Surrogate-model predictions

At the estimated r²SCAN+rVV10 level, P63/mmc Er(10-11) on Pnma Pt2Ge3(100) shows an interface separation energy of 3.9 J/m2.

At the estimated r²SCAN+rVV10 level, tetragonal Nb$_{4}$N$_{5}$(100)/rhombohedral TlBiTe$_{2}$(01$\bar{1}$2) (remark: this method failed a lab check: work of separation) shows an interface separation energy of 1 J/m2.

According to estimated r²SCAN+rVV10, I4/mmm Sr2TiO4(001) on R-3m CdCl2(0001) has an interface separation energy of 0.3 J/m2.

According to estimated r²SCAN+rVV10, orthorhombic PtO$_{2}$(010)/cubic SrS(100) has an interface separation energy of 1 J/m2.

According to estimated r²SCAN+rVV10, orthorhombic WTe$_{2}$(001)/tetragonal Ni$_{2}$B(101) has an interface separation energy of 1.1 J/m2.

According to estimated r²SCAN+rVV10, Pbcn W2C(010) on Pm-3m HfRu(110) has an interface separation energy of 4.7 J/m2.

According to estimated r²SCAN+rVV10, Im-3m K(110) on P63/mmc Ti3Al(20-21) has an interface separation energy of 0.9 J/m2.

According to estimated r²SCAN+rVV10, P41212 TeO2(110) on I41/a CaZnF4(112) has an interface separation energy of 0.7 J/m2.

At the estimated r²SCAN+rVV10 level, CuZn(110) on Si-ended V3Si(111) (A15 structure) (remark: this method has passed no lab check, and failed one on pairs that react) shows a work of interfacial separation per unit area of 3.2 J/m2.

At the estimated r²SCAN+rVV10 level, hexagonal Pt$_{2}$B(0001)/trigonal SiTe$_{2}$(0001) shows an interface separation energy of 1.5 J/m2.

According to estimated r²SCAN+rVV10, Fm-3m PrH2(111) on P42/mnm MgSb2O6(100) (remark: this method failed a lab check: work of separation) has an interface separation energy of 3.1 J/m2.

According to estimated r²SCAN+rVV10, tetragonal Si$_{3}$Ge(112) [diamond structure (110)]/hexagonal LiO(11$\bar{2}$0) has an interface separation energy of 3.4 J/m2.

At the estimated r²SCAN+rVV10 level, Pnma Cr3C2(001) on P63mc MoN(10-10) shows an interface separation energy of 5.4 J/m2.

According to estimated r²SCAN+rVV10, CuZn(110) on ZnGa$_{2}$O$_{4}$(001) (spinel type) (remark: this method failed a lab check: a work of adhesion's change between two substrates) has a work of interfacial separation per unit area of 1.1 J/m2.

According to estimated r²SCAN+rVV10, cubic YMg(100)/cubic Mg$_{2}$Si(110) (remark: this method failed a lab check: work of separation) has an interface separation energy of 1.9 J/m2.

At the estimated r²SCAN+rVV10 level, orthorhombic Ag$_{2}$SeO$_{4}$(111)/rhombohedral MgCN$_{2}$(01$\bar{1}$2) shows an interface separation energy of 0.7 J/m2.

According to estimated r²SCAN+rVV10, hexagonal NdGa$_{2}$(0001)/monoclinic Ta$_{2}$Te$_{3}$(20$\bar{1}$) has an interface separation energy of 1.5 J/m2.

At the estimated r²SCAN+rVV10 level, γ-Ni(111)/rhombohedral Sr$_{2}$NBr(0001) (remark: this method failed a lab check: work of separation) shows an interface separation energy of 0.5 J/m2.

According to estimated r²SCAN+rVV10, CuAu-I-type MnPt(001)/orthorhombic Pd$_{3}$Te$_{2}$(010) has an interface separation energy of 3.1 J/m2.

At the estimated r²SCAN+rVV10 level, hexagonal Mg(0001)/hexagonal GaN(10$\bar{1}$0) (remark: this method failed a lab check: work of separation) shows an interface separation energy of 1.9 J/m2.

At the estimated r²SCAN+rVV10 level, CsCl-type TiTc(100)/cubic NaCl(100) (remark: this method failed a lab check: work of separation) shows an interface separation energy of 0.5 J/m2.

At the estimated r²SCAN+rVV10 level, orthorhombic ScGe$_{2}$(001)/hexagonal close-packed Os(0001) shows an interface separation energy of 3.7 J/m2.

At the estimated r²SCAN+rVV10 level, P-3m1 Ag2F(10-10) on Pmc21 InGaN2(100) [wurtzite (11-20)] (remark: this method failed a lab check: work of separation) shows an interface separation energy of 1.8 J/m2.

According to estimated r²SCAN+rVV10, cubic SrPd$_{2}$(111)/cubic AcH$_{2}$(111) has an interface separation energy of 1.5 J/m2.

At the estimated r²SCAN+rVV10 level, rhombohedral Y$_{6}$WO$_{12}$(10$\bar{1}$1)/cubic LiBr(110) shows an interface separation energy of 0.9 J/m2.

According to estimated r²SCAN+rVV10, tetragonal Ni$_{3}$P(110)/hexagonal HfB$_{2}$(10$\bar{1}$1) has an interface separation energy of 3.2 J/m2.

At the estimated r²SCAN+rVV10 level, high-temperature BaGeO$_{3}$(001)/α-NaFeO2-type KBiS$_{2}$(11$\bar{2}$0) shows an interface separation energy of 0.5 J/m2.

At the estimated r²SCAN+rVV10 level, cubic Ca(111)/ζ-Fe2N-type W$_{2}$C(010) shows an interface separation energy of 3 J/m2.

According to estimated r²SCAN+rVV10, NiAl(110) on LiNbO$_{3}$(11$\bar{2}$0) (lithium niobate type) (remark: this method failed a lab check: a work of adhesion's change between two substrates) has a work of interfacial separation per unit area of 0.9 J/m2.

According to estimated r²SCAN+rVV10, α-Ti$_{3}$AlC$_{2}$(0001)/cubic Rb$_{2}$O(111) (remark: this method failed a lab check: work of separation) has an interface separation energy of 0.4 J/m2.

According to estimated r²SCAN+rVV10, CsCl-type TiRe(100)/orthorhombic K$_{2}$Se$_{3}$(110) (remark: this method failed a lab check: work of separation) has an interface separation energy of 2.8 J/m2.

At the estimated r²SCAN+rVV10 level, hexagonal GaS(0001)/rhombohedral TlSbTe$_{2}$(11$\bar{2}$0) shows an interface separation energy of 0.2 J/m2.